Surrogate-model predictions

{"compound": "4H-SiC", "system": "Mg_Si-N_i complex", "method": "ML-estimated HSE", "remark": "shallow levels aren't counted", "ε(1+/0) − Ev [eV]": 0.57}